Estimated by a model fitted to DFT

crystal & case & theory & result \\
\hline
bixbyite yttrium(III) oxide & vacancy-Be pair (V_Y–Be_i) & ML-hybrid DFT (HSE06) & binding energy (positive if they attract) (v_Y(+1) + Be_i(+2) → v_Y–Be_i(+3)) 0.75 eV \\
zinc-blende gallium(III) arsenide & Cl-Ga pair (ClAs–GaAs) & ML-predicted hybrid DFT (HSE06) & binding energy (positive if they attract) (Cl_As(+2) + Ga_As(-1) → Cl_As–Ga_As(+1)) 0.75 eV \\